These calculated values have been blurred a little, so none is exact

{"compound": "wurtzite GaN", "system": "Zn_Ga-V_Ga pair", "method": "approximate HSE06", "remark": "Zn_Ga–v_Ga(-4) may not be converged; Zn_Ga–v_Ga can rearrange into a lower defect", "energy gain upon Zn_Ga(-1) + v_Ga(-3) → Zn_Ga–v_Ga(-4) [eV]": -1.36}
{"compound": "α-quartz SiO2", "system": "nearest-neighbour pair of Zr occupying one Si site and Hf occupying one Si site", "method": "approximate HSE06", "binding energy of the complex formed via Hf_Si(0) + Zr_Si(0) → Hf_Si–Zr_Si(0) [eV]": -0.01}
{"compound": "HfO2", "space_group": "Pca21", "system": "tantalum replacing a hafnium atom beside a strontium atom occupying a hafnium site", "method": "approximate HSE06", "remark": "Sr_Hf–Ta_Hf(-7) may not be converged; some electrons of Sr_Hf–Ta_Hf(-7) may be the host's own; some electrons of Ta_Hf(-5) may be the host's own; Ta_Hf(-5) may not be converged", "binding energy (positive if they attract) (Fermi level at the conduction band's bottom) [eV]": -1.08}
{"compound": "wurtzite AlN", "system": "nearest-neighbor pair of an Al vacancy and Ge at an Al site", "method": "approximate HSE06", "remark": "v_Al can rearrange into a lower defect", "defect-pair binding energy for Ge_Al(+1) + v_Al(-1) → Ge_Al–v_Al(0) [eV]": 0.87}